Estimated by a model fitted to DFT

compound; symmetry; case; functional; remark; result
ferroelectric orthorhombic HfO2; -; complex of substitutional Mo on the Hf sublattice and Si in place of one Hf atom; estimated HSE06; shallow levels aren't counted; location of ε(0/-1) above the valence band edge 4.56 eV
hexagonal La2O3; P-3m1; nearest-neighbor pair of a vacancy on the La site and W replacing a La atom; ML-estimated HSE06; shallow levels aren't counted; -4/-5 thermodynamic level (from VBM) 5.14 eV